# Machine-learning estimates for real and hypothetical materials (not calculations)

Q: What does ML-r2SCAN+rVV10 give for Cs₂RbCu₁₈ (No. 164)?
A: The shear modulus is 17.7 GPa.